Machine-learning estimates, not calculations

ML-predicted HSE06 gives the (Nb_Cd + H_i) complex in zincblende CdTe (No. 216) a complex binding energy (positive means attraction) for Nb_Cd^• + H_i^• ⇌ (Nb_Cd-H_i)^•• of -0.12 eV.
estimated HSE06 gives the (B_Si + Mg_Si) complex in Si2N2O (No. 36) a complex binding energy (positive means attraction) for B_Si^× + Mg_Si^× ⇌ (B_Si-Mg_Si)^× of 1.44 eV.
ML-predicted HSE06 gives the (Al_Si + Be_Si) complex in zircon-type ZrSiO4 a complex binding energy (positive means attraction) for Al_Si^× + Be_Si^× ⇌ (Al_Si-Be_Si)^× of 0.99 eV.
ML-predicted HSE06 gives Sr on Ga's site next to interstitial F in InGaZnO4 (P2/m) (an ordered alloy) a complex binding energy (positive means attraction) for Sr_Ga^× + F_i^× ⇌ (Sr_Ga-F_i)^× of 1.19 eV.